Estimates, from a fitted model

compound | ML-estimated thermal conductivity [W/(m K)]
InGeS3 | 1.89
YbSn2 | 19.4
RbAlS2 | 1.66
Ca0.81Sr0.19F2 | 4.29
Sc0.3Lu1.7Si2O7 | 5.2
RbSmGeO4 | 2.15
Sr0.98Ca0.02SnO3 | 4.02
Lu3Mn2B3Se4O21 | 2.12
Ba0.08Sr0.92SnO3 | 3.61
Sr3GeP3 (P21/c) | 1.66
Zr0.9Ti0.1CoSb | 11.9
Cu0.25Be0.75F2 | 4.26
SrFBaBiSe3 | 0.67
NdAgSeO | 1.69
Ag3C2Cl11 | 0.425
Cs2W2O7 (P21/c) | 1.26
Na2V2PdO7 | 2.42
Sr4Hf3S10 (Fmmm) | 1.11
LaCuS0.1Se0.9O | 2.13
CO3N (R-3c) | 2.55
Cs3Bi2I6Br3 | 0.201
Cu3NbS3.39Se0.61 | 2.83
Ca2.88Fe0.09Zn0.03Ga2Si2.85Ge0.15O12 | 4.68
Y3Cr5Te12 | 1.29
BaMg2Co3Sb5 | 3.33
Zn2TeMoSe7 | 1.03
SeGaHCuO5 | 2.23
PrP3Br18 | 0.60
SrNaSBr | 2.20
PSn2 | 18.8
BaYb2O4 (Pnma) | 2.68
CsCuSe | 1.32